Approximate values: calculated results with some random noise added.

Result for Pb in place of Si at the interface of GaP on Si(001) (0.84×10¹⁴ per cm²), approximate DFT-r2SCAN level, segregation energy (from the interior of Si): about -0.1 eV.
The approximate r²SCAN+rVV10 with HSE06 band edges value of the conduction offset (film less substrate) for SrCuAs(0001) (P6$_{3}$/mmc) on an Ag$_{3}$PS$_{4}$(010) (Pmn2$_{1}$) substrate is -0.11 eV.
In the case of Cmcm Nb2B3(010) on P63/mmc Ti3SiC2(0001), the work of separation from approximate r²SCAN+rVV10 is about 4.84 J/m².
The table lists the approximate DFT-HSE06 binding energy (positive if they attract) (between neutral defects) for a boron–hydrogen defect pair (B$_\text{C}$–H$_\text{i}$) in 4H-SiC as about 3.22 eV.
The approximate DFT-r2SCAN value of the valence band offset (Si0.75Ge0.25 less Si) for the heterojunction formed by Si$_{0.75}$Ge$_{0.25}$ on (001)-oriented Si (remark: the alloy is an ordered stand-in) is about 0.3 eV.
For a system consisting of BeTe(100) (F$\bar{4}$3m) on a La$_{2}$O$_{2}$Se(01$\bar{1}$1) (P$\bar{3}$m1) substrate, the approximate r²SCAN+rVV10 with HSE06 band edges conduction offset (film less substrate) is about 0.7 eV.
The segregation energy (from the interior of In0.5Ga0.5As) obtained with approximate DFT-r2SCAN for H as an interstitial at the interface of In0.5Al0.5As on In0.5Ga0.5As(001) (1.44×10¹⁴ per cm²) is 0.00 eV.
With approximate DFT-r2SCAN, the transition level above valence band (0/-1) for a scandium–nitrogen defect pair (Sc$_\text{Ga}$–N$_\text{i}$) in GaN is 1.93 eV.
Property: hole barrier; system: Fd-3m Fe3O4(100) on P4mm BaTiO3(100) (remark: this method failed a lab check: a barrier's change between two metals on one substrate); approximate r²SCAN+rVV10 with HSE06 band edges value: 3.71 eV.
The entry for P for Si in plane 2 (site 2, with 1 Co and 4 Si as neighbours) at a contact of amorphous Co0.50Si0.50 on Si, sample 1 records the approximate r²SCAN (VASP, relaxed) segregation energy from the bulk as about -0.86 eV.
The table lists the approximate r²SCAN with HSE06 band edges electron barrier for an IrSi/Si(001) Schottky contact, with Er segregation (remark: this method failed its lab check; 4f levels left out) as 0.53 eV.
The approximate DFT-HSE06 data give the binding energy (positive if they attract) (between neutral defects) for Ca on La's site next to Hf on Al's site in rhombohedral LaAlO3 (R-3c) as 5.13 eV.
The value we adopt for the approximate DFT-HSE06 binding energy (positive if they attract) (between neutral defects) of Si on Hf's site next to interstitial O in HfZrO4 (Pc, an ordered alloy) is 0.72 eV.
The segregation energy (from the interior of GaAs) for substitutional Sn on the Al or Ga site at the Al$_{0.5}$Ga$_{0.5}$As/GaAs(001) heterointerface (incorporated dose: 1.56x10^14 at/cm2), according to approximate DFT-HSE06, is about -0.04 eV.
